Surrogate-model predictions

Q: What does ML-predicted r2SCAN+rVV10 give for cubic NiAl (110) on top of fcc Al (100)?
A: The work of separation W$_{sep}$ is 2.9 J m⁻².

Q: What does ML-predicted r2SCAN+rVV10 give for cubic RbI (110) on top of HfO$_2$ (011) (Pbca)?
A: The work of separation W$_{sep}$ is 0.7 J m⁻².

Q: What does ML-predicted r2SCAN+rVV10 give for tetragonal FePt (001) on top of cubic LaZn (111)?
A: The work of separation W$_{sep}$ is 3.3 J m⁻².

Task: estimate the ML-predicted r2SCAN+rVV10 result for cubic YH$_2$ (110) on top of orthorhombic ZnGeN$_2$ (010) (remark: this method failed a lab check: work of separation).
Answer: work of separation W$_{sep}$ 2.1 J m⁻²

Task: estimate the ML-predicted r2SCAN+rVV10 result for tetragonal FePt (101) on top of tetragonal Ti$_5$Te$_4$ (100).
Answer: work of separation W$_{sep}$ 1.3 J m⁻²

Task: estimate the ML-predicted r2SCAN+rVV10 result for P63/mmc AuSn(0001) on I-42d SiO2(110) (remark: this method failed a lab check: work of separation).
Answer: work of separation W$_{sep}$ 1.1 J m⁻²

Task: estimate the ML-predicted r2SCAN+rVV10 result for cubic NbO (100) on top of tetragonal Hf$_2$Ge (211).
Answer: work of separation W$_{sep}$ 3 J m⁻²

Q: What does ML-predicted r2SCAN+rVV10 give for cubic V$_3$Sb (100) on top of orthorhombic LaInO$_3$ (100) (remark: this method failed a lab check: work of separation)?
A: The work of separation W$_{sep}$ is 2.4 J m⁻².

Q: What does ML-predicted r2SCAN+rVV10 give for rhombohedral Y$_2$C (0001) on top of orthorhombic BaBr$_2$ (001) (remark: this method failed a lab check: work of separation)?
A: The work of separation W$_{sep}$ is 0.8 J m⁻².

Q: What does ML-predicted r2SCAN+rVV10 give for CsCl-type HoHg (100) on top of tetragonal Cu$_2$HgGeS$_4$ (110) (remark: this method failed a lab check: work of separation)?
A: The work of separation W$_{sep}$ is 3.3 J m⁻².

Q: What does ML-predicted r2SCAN+rVV10 give for rhombohedral NdAlO$_3$ (10-14) on top of cubic NaBr (110)?
A: The work of separation W$_{sep}$ is 0.6 J m⁻².

Task: estimate the ML-predicted r2SCAN+rVV10 result for hexagonal Pt$_2$Si$_3$ (0001) on top of orthorhombic NiGe (011).
Answer: work of separation W$_{sep}$ 2.1 J m⁻²

Task: estimate the ML-predicted r2SCAN+rVV10 result for orthorhombic Sr$_3$As$_4$ (110) on top of orthorhombic AgCu$_2$PS$_4$ (010).
Answer: work of separation W$_{sep}$ 0.7 J m⁻²

Task: estimate the ML-predicted r2SCAN+rVV10 result for δ-Ni$_2$Si (001) on top of fcc Pt (111).
Answer: work of separation W$_{sep}$ 4.5 J m⁻²

Task: estimate the ML-predicted r2SCAN+rVV10 result for tetragonal Ti$_2$N (110) on top of bcc Nb (100).
Answer: work of separation W$_{sep}$ 3.7 J m⁻²

Q: What does ML-predicted r2SCAN+rVV10 give for trirutile MgTa$_2$O$_6$ (100) on top of rhombohedral B (10-11)?
A: The work of separation W$_{sep}$ is 2.2 J m⁻².

Task: estimate the ML-predicted r2SCAN+rVV10 result for fcc Au (100) on top of L10 MnPt (001).
Answer: work of separation W$_{sep}$ 4 J m⁻²

Task: estimate the ML-predicted r2SCAN+rVV10 result for fcc Ni (100) on top of tetragonal V$_3$B$_2$ (201).
Answer: work of separation W$_{sep}$ 5.1 J m⁻²

Q: What does ML-predicted r2SCAN+rVV10 give for Pm-3m NdCd(110) on Pnma GdScO3(100) (remark: this method failed a lab check: work of separation)?
A: The work of separation W$_{sep}$ is 1.8 J m⁻².

Task: estimate the ML-predicted r2SCAN+rVV10 result for tetragonal W$_2$B (211) on top of fcc Pb (111).
Answer: work of separation W$_{sep}$ 2.4 J m⁻²

Q: What does ML-predicted r2SCAN+rVV10 give for bcc W (100) on top of SiC (100) (F-43m) (remark: this method failed a lab check: work of separation)?
A: The work of separation W$_{sep}$ is 6.2 J m⁻².

Task: estimate the ML-predicted r2SCAN+rVV10 result for B2 TiRe (100) on top of tetragonal Zr$_5$Te$_4$ (100).
Answer: work of separation W$_{sep}$ 3 J m⁻²

Task: estimate the ML-predicted r2SCAN+rVV10 result for cubic Fe (110) on top of WC-type ZrTe (11-20).
Answer: work of separation W$_{sep}$ 2.5 J m⁻²

Q: What does ML-predicted r2SCAN+rVV10 give for Fm-3m SnF3(100) on Fm-3m MgO(100)?
A: The work of separation W$_{sep}$ is 0.5 J m⁻².

Q: What does ML-predicted r2SCAN+rVV10 give for a V (110) coating on TiSi$_2$ (001) (C49 structure) (remark: this method has passed no lab check, and failed one on pairs that react)?
A: The work of separation W$_{sep}$ is 4.2 J m⁻².

Q: What does ML-predicted r2SCAN+rVV10 give for P63/mcm Zr5Al3C(10-10) on I4/mcm Ba3TiS5(001) (remark: this method failed a lab check: work of separation)?
A: The work of separation W$_{sep}$ is 1.2 J m⁻².

Q: What does ML-predicted r2SCAN+rVV10 give for monoclinic Lu$_2$WO$_6$ (001) on top of ferroelectric orthorhombic ZrO$_2$ (100)?
A: The work of separation W$_{sep}$ is 2.5 J m⁻².

Q: What does ML-predicted r2SCAN+rVV10 give for hexagonal Tc (0001) on top of TaN (10-10) (P-6m2)?
A: The work of separation W$_{sep}$ is 3.3 J m⁻².

Task: estimate the ML-predicted r2SCAN+rVV10 result for Fm-3m Au(111) on Pm-3m TbZn(110).
Answer: work of separation W$_{sep}$ 2.8 J m⁻²

Task: estimate the ML-predicted r2SCAN+rVV10 result for rhombohedral B$_{13}$C$_2$ (01-15) on top of tetragonal TiAlN$_2$ (001) [rock salt (100)].
Answer: work of separation W$_{sep}$ 2.8 J m⁻²

Q: What does ML-predicted r2SCAN+rVV10 give for tetragonal Ti$_5$Te$_4$ (100) on top of tetragonal KAgO (101) (remark: this method failed a lab check: work of separation)?
A: The work of separation W$_{sep}$ is 0.7 J m⁻².

Q: What does ML-predicted r2SCAN+rVV10 give for cubic NbC (100) on top of hexagonal BeO (10-10) (remark: this method failed a lab check: work of separation)?
A: The work of separation W$_{sep}$ is 0.7 J m⁻².